Estimates only: a machine-learned model predicted what each named method would give, and no value below is a calculation or measurement. Some random noise has been added.

We consider interstitial Pt and Si substituting for Ge in adjacent positions in the germanium lattice, for which the ML-estimated HSE06 binding energy (energy released when two neutral defects form a neutral pair) is about 0.3 eV.
System: Pt occupying one Ge site as a nearest neighbour of one Nb atom in an interstitial position in germanium (remark: all defects neutral); functional: ML-estimated HSE06; defect-pair binding energy: 1.9 eV.
ML-estimated HSE06 | a defect pair in SiGe, ordered as zinc blende (the real alloy is random) with the Sr-on-Si substitution next to Br on the Ge sublattice | pair binding energy (energy of the isolated neutral defects minus that of the neutral pair) | about 3.77 eV
The ML-estimated HSE06 interstitial binding energy (relative to the existing neutral cluster and a distant neutral interstitial, positive if bound) for the complex formed when the Au_i defect joins a dopant-vacancy complex of composition ZnV in silicon is 5.4 eV.
At the ML-estimated HSE06 level, the interstitial-to-cluster binding energy for one Cu atom in an interstitial position bound to the vacancy-dopant cluster Sn2V in Ge (Fd-3m) (remark: all defects neutral) is 2.5 eV.
[ML-estimated HSE06] The trap binding energy (last interstitial only, all species neutral, positive if trapped) for an extra Ta atom between lattice sites bound to a cluster of two Sn substituted next to a vacancy in Si is 2.3 eV.
For the pairing energy (isolated neutral defects minus neutral pair, positive if bound) for Co at an interstitial site next to Co on the Ge sublattice in SiGe, ordered as zinc blende (the real alloy is random), the ML-estimated HSE06 value is about 1.7 eV.
